ML estimates (not first-principles results)

Calculations on CaLa5In6 (Cmmm) with ML-HSE yield an estimated bandgap of 0.00 eV. Calculations on Y3Sc9Sb4H2C6F2 (P3m1) with ML-r²SCAN yield a plasma energy of 3.26 eV. Calculations on Lu3AlO6 (R-3) with ML-r²SCAN yield a κL (avg., isotopically pure, 300 K, r2SCAN-BTE) of 12.3 W/(m·K). Calculations on melt-quenched amorphous Al25.3Ba18.3O56.3 with ML-r²SCAN (remark: a learned potential made the glass) yield a static dielectric constant of 11.5. With ML-r²SCAN, we obtain for Mn2AgAu8 (C2/m) an estimated bandgap of 0.00 eV. With an ML model of the study of adsorption in HSE06 (starting from r2SCAN's structures), we obtain for the (100) Mg2TiIr5Ge2 surface (P4/mbm) a H2O adsorption energy (HSE06) of -0.79 eV. With ML-r²SCAN, we obtain for amorphous SiO2/HfO2 with an oxide layer of 75% P and 25% Ti (remark: a learned potential made the glass; this method failed a lab check; the HfO2 is largely crystalline) a Vt shift of -0.424 V. With ML-r²SCAN, we obtain for Nd4Mn4As3PO4 (P1) an electronic contribution to the dielectric constant from r2SCAN of 9.4. Calculations on the (10-10) Zr5Al3C surface (P63/mcm) with ML-r²SCAN yield a γ_surf of 1.75 J/m2. Calculations on K2NaMoCl6 (Fm-3m) with ML-r2SCAN+U+rVV10 yield a conduction-band effective mass of 1.03 m_e. With ML-r2SCAN, from the Fermi surface, we obtain for Zr5Ga2Bi (I4/mcm) an average unscreened plasma frequency of 2.37 eV. Calculations on melt-quenched amorphous P16Si14.7O69.3 with ML-r2SCAN+rVV10 (remark: a learned potential made the glass) yield a material density of 2.40 g cm⁻³. Calculations on bilayer CoPtS4 with ML-r2SCAN+rVV10 (remark: this method failed a lab check) yield an interlayer separation energy of 0.683 J/m2. Calculations on LaCeH2Se2 (P-6m2) with ML-HSE yield an estimated bandgap of 2.48 eV. Calculations on hexagonal SmPO4 with ML-r²SCAN yield an electronic contribution to the dielectric constant from r2SCAN of 2.83. Calculations on the palladium hydride/aluminum antimonide (110) interface with ML-r²SCAN yield an interfacial energy of -1.00 J/m2. With ML-r²SCAN, we obtain for the (111) VRh2Zn surface (Fm-3m) a γ_surf of 2.25 J/m2. With ML-r2SCAN+rVV10 with HSE06 band edges, we obtain for a silver (100) (Fm-3m)/ferric oxide (0001) (R-3c) Schottky contact (remark: this method failed a lab check) a Schottky barrier Φn of 1.38 eV. Calculations on praseodymium oxysulfide (01-11) (P-3m1) covered by hafnium triselenide (001) (P21/m) with ML-r2SCAN+rVV10 (remark: this method failed a lab check) yield a work of interfacial separation of 0.39 J/m2. With ML-r²SCAN, we obtain for the (113) Tm2CdSn5 surface (P4/mmm) a workfunction of 3.97 eV. With ML-r2SCAN+rVV10, we obtain for amorphous Hf51K27Co22 oxide (remark: a learned potential made the glass) a formation energy per atom (E_form) of -3.09 eV per atom. Calculations on the (001) surface of LiScGeS4 (Cmcm) with ML-r2SCAN+rVV10 yield an ionization potential of 5.90 eV. With ML-r2SCAN+rVV10 with HSE06 band edges, we obtain for calcium orthovanadate (100) (C2/m) on a hafnium diselenide (0001) (P-3m1) substrate a valence band discontinuity ΔEv (positive if higher in Ca3V2O8) of -2.13 eV. Calculations on amorphous SiO2/HfO2 with a mixed-oxide dipole layer (50% C, 50% Y) with ML-r²SCAN (remark: a learned potential made the glass; this method failed a lab check; the HfO2 is largely crystalline) yield a Vt shift of -0.421 V.